Estimates from a network trained on simulations for possibly hypothetical materials (not first-principles results)

crystal & space group & functional & remark & result \\
\hline
hexagonal KV3O12Se2 & P63 & ML-r2SCAN+rVV10 shifted to the HSE06 gap & - & refractive index at 589 nm (across c) 2.2 \\
tetragonal SnZn2La3 & I-42m & ML-r2SCAN & - & interband ε2 (2 eV) 21 \\
Ca2Zn3In & P1 & ML-r2SCAN & - & reflectance (650 nm) 69 % \\
non-crystalline Ga-Hf-O-N (cation ratio Ga:Hf = 96:4, N/(N+O) = 0.23) & - & ML-r2SCAN+rVV10 & a learned potential made the glass & mean bond length 1.94 Å \\